Values estimated by a neural network (not calculations):

[ML-r2SCAN with HSE06's shift] amorphous S0.41In0.4Sb0.1Se0.09 (remark: a learned potential made the glass; this method failed a lab check): estimated Tauc gap = 0.90 eV
[ML-r2SCAN with HSE06 band edges] La2Ni3 on a 6H-SiC(000-1) substrate (remark: this method failed a lab check): electron barrier = 1.29 eV
[ML-r2SCAN with HSE06 band edges] HfPd3 on an AlN(000-1) substrate (remark: this method failed a lab check): electron barrier = 2.50 eV
[ML-r2SCAN+rVV10 with HSE06 band edges] P63/mmc Hf(0001) on Cm InGa3N4(010) [wurtzite (11-20)] (remark: this method failed a lab check): electron barrier = 0.11 eV
[ML-r2SCAN+rVV10 with HSE06 band edges] In(101) on KCl(110) (rock salt structure): electron barrier = 2.51 eV
[ML-r2SCAN+rVV10 with HSE06 band edges] ML arsenene contacted by Pt(111) (remark: this method failed a lab check): electron barrier = 0.91 eV
[ML-r2SCAN+rVV10 with HSE06 band edges] monolayer PtS2 on Rh(100) (remark: this method failed a lab check): electron barrier = 1.27 eV
[ML-HSE06 on a learned potential's paths] Sn2TiO4 (I4_1/acd, tetragonal), oxygen vacancy diffusion, ion charge: -2, path: the easiest: migration barrier = 0.55 eV
[ML-r2SCAN] Pd2Pt4Cu2B (I4/mmm, tetragonal): shear modulus = 47.8 GPa
[ML-r2SCAN+rVV10] ML HfSe2 contacted by NbSe2: unrelaxed work of separation = 0.26 J/m²
[ML-r2SCAN] Mg2ZnS3(010) (Cc, monoclinic): surface energy = 0.61 J/m²
[ML-r2SCAN] Zr3Sn6TePt2O3(001) (Pmma, orthorhombic): work function = 4.74 eV
[an ML model of the study of a defect (r2SCAN, against HSE06's band edges)] In4Sn3O12 (P-1, triclinic), promethium at the tin position (remark: further charges may be stable): defect's formation energy in mid-gap, under the growth that favours it = 2.44 eV
[ML-r2SCAN, quasi-harmonic to first order] NbRh4Ga3 (P4/mmm, tetragonal): mean linear thermal expansion at 300 K by r2SCAN = 10.1 10⁻⁶/K
[ML-r2SCAN] amorphous silicon titanium oxynitride (Ti/(Si+Ti) = 0.16, N/(N+O) = 0.34) (remark: a learned potential made the glass): static dielectric constant = 7.13
[ML-RPBE] Sr4SnAs4 (P42/nmc), (110) surface: adsorption energy of O by RPBE = 0.02 eV